PtCuAgS2 (space group P-4m2), pair of Cu_S and S_Cu antisite defects, charge: 0 by ML-r2SCAN -> energy to exchange two nearby atoms 1.97 eV
GaCa2PN4 (space group C2/c) by ML-r2SCAN -> mean lattice thermal conductivity with one isotope of each element at 300 K by the Boltzmann equation in r2SCAN 4.6 W/(m K)
Cu3Mg2Ca (space group P63/mmc) by ML-r2SCAN -> estimated band gap 0.00 eV
Ga3Cs5OF12 (space group I41/a) by ML-r2SCAN -> hole mass 41 m_e
ReWTi (space group I4mm) by ML-r2SCAN+rVV10 -> shear modulus 133 GPa
amorphous Hf77Co16La7 oxide by ML-r2SCAN (remark: a learned potential made the glass) -> static dielectric constant 19.4
P-3m1 CaCd2As2(0001) on Pnnm Pd2B(101), fit 4 by ML-r2SCAN+rVV10 (remark: this method failed a lab check) -> work of separation 1.66 J/m²
Ir3Si(101) on rhombohedral GeTe(11-20) by ML-r2SCAN+rVV10 with HSE06 band edges (remark: this method failed a lab check) -> electron barrier 0.64 eV
NaTaxSb1−xO3 (x = 0.25)/LaxBi1−xInO3 (x = 0.5) heterostructure, pseudomorphic on BiInO3(001) by an ML model of a dielectric-dependent hybrid+SOC (remark: this method failed a lab check) -> electron barrier from the first layer into the second 1.59 eV
SnPbP2S6(11-2) surface (space group P21), from the bulk band edges by ML-r2SCAN -> ionization energy 6.09 eV
YZn(110) on a cubic ZrO2(111) substrate, lattice match 2 by ML-r2SCAN+rVV10 (remark: this method failed a lab check) -> work of separation 1.63 J/m²
NdOSe (space group I41/acd), temperature: 300 by ML-r2SCAN -> mean lattice thermal conductivity with one isotope of each element at 300 K by the Boltzmann equation in r2SCAN 2.98 W/(m K)
Sn12O17(100) surface (space group P2/m) by ML-RPBE -> adsorption energy of N by RPBE 2.50 eV
a-(ZrO2)0.802(Ta2O5)0.099(SrO)0.099 by ML-r2SCAN+rVV10 (remark: a learned potential made the glass) -> Young's modulus 121 GPa
NiHfO (space group Imm2) by ML-r2SCAN (remark: without LO-TO splitting) -> highest zone-center phonon frequency 549 cm-1
a-(ZnO)0.76(WO3)0.24 by ML-r2SCAN+rVV10 (remark: a learned potential made the glass) -> formation energy -1.83 eV/atom